ML estimates for known or invented materials:

In₀.₅Ga₀.₅P/In₀.₃₁₂₅Al₀.₆₈₇₅As heterojunction (substrate: GaAs(001))
functional: ML-HSE06 + spin-orbit coupling
remark: this method failed a lab check
VBO (In₀.₅Ga₀.₅P relative to In₀.₃₁₂₅Al₀.₆₈₇₅As): -0.25 eV

In0.1875Al0.8125As0.6875P0.3125/Si0.75Ge0.25 on GaAs(001)
functional: ML-HSE06 + spin-orbit coupling
remark: this method failed a lab check
CBO (Si₀.₇₅Ge₀.₂₅ relative to In₀.₁₈₇₅Al₀.₈₁₂₅As₀.₆₈₇₅P₀.₃₁₂₅): -0.46 eV

TlAl₂S₃ (thallium aluminum sulfide) (P3̄m1)
functional: ML-hybrid DFT (HSE06)
estimated E_gap: 0.61 eV

WSiO₅ (Pnma)
functional: ML-hybrid DFT (HSE06)
estimated E_gap: 3.73 eV

intermetallic Hf₃ZnInBi₇ (P4/nmm)
functional: ML-r2SCAN+rVV10
estimated E_gap: 0.00 eV

amorphous lanthanum zirconium aluminum oxide (Zr/(La+Zr+Al) = 0.28, Al/(La+Zr+Al) = 0.23)
functional: ML-r2SCAN+rVV10
remark: a learned potential made the glass
E_form: -3.63 eV/atom

Sn₃S₂O₈ (C2)
functional: ML-DFT (r2SCAN)
incompressibility: 17.3 GPa

barium zincate (Pbca), Zn–Ba exchange defect, charge: 0
functional: ML-DFT (r2SCAN)
energy required to interchange two atoms on nearby lattice sites: 3.22 eV

NaCrCu₉ClO₁₂ (P4/nmm)
functional: ML-r2SCAN+rVV10
ΔH_f: -1.01 eV/atom

In₃SeS₂ (P6₃/mmc)
functional: ML-DFT (r2SCAN)
shear modulus G: 12.0 GPa

intermetallic NbCoSn₃ (I4mm)
functional: ML-DFT (r2SCAN)
ω_p: 2.45 eV

ScInGa₆P₈ (scandium indium gallium phosphide) (Cc), point defect Zn_Ga
functional: an ML model of the study of a defect (r2SCAN, against HSE06's band edges)
remark: further charges may be stable
E_form (mid-gap Fermi level, growth conditions favoring the defect): -0.01 eV

Ce₇Fe₂Te₂ (cerium iron telluride) (Imm2)
functional: ML-hybrid DFT (HSE06)
estimated E_gap: 0.00 eV

CsKNa₆Si₂O₈ (P1̄)
functional: ML-PBE0
high-frequency relative permittivity: 2.41

intermetallic LaSn₂Bi (P4/mmm)
functional: ML-hybrid DFT (HSE06)
estimated E_gap: 0.00 eV

Ti₄P₃/GaAs(001)
functional: ML-DFT (r2SCAN)
interfacial energy: 0.84 J m-2

amorphous SiMgBON (22.3 at.% Si, 13.9 at.% Mg, 3.6 at.% B, 53 at.% O and 7.2 at.% N)
functional: ML-r2SCAN+rVV10
remark: a learned potential made the glass
Young's modulus of elasticity: 95 GPa

Ag₃SbO₄ (P4̄3n)
functional: ML-DFT (r2SCAN)
incompressibility: 88 GPa

intermetallic CoNi₅Pt₄₂ (P3̄m1), (0001) surface plane
functional: ML-RPBE
energy of sulfur adsorption with the revised Perdew–Burke–Ernzerhof (RPBE) functional: -1.01 eV

solid solution of mercury in copper at a temperature of 400 K
functional: ML-DFT (r2SCAN)
ΔG_seg at grain boundaries: -0.55 eV

Zn(0001) bonded to BeAl₂O₄(101)
functional: ML-r2SCAN+rVV10 with HSE06 band edges
Schottky barrier height for electrons: 4.16 eV

amorphous hafnium silicon magnesium oxide (Si/(Hf+Si+Mg) = 0.21, Mg/(Hf+Si+Mg) = 0.04)
functional: ML-r2SCAN+rVV10
remark: a learned potential made the glass
Young's modulus of elasticity: 129 GPa

Rb₃Ni₂PaO₆ (rubidium nickel protactinium oxide) (P2₁/c)
functional: ML-hybrid DFT (HSE06)
estimated E_gap: 4.01 eV

Sr₂MgPd₃Ge₄ (strontium magnesium palladium germanide) (P6̄)
functional: ML-DFT (r2SCAN)
incompressibility: 80 GPa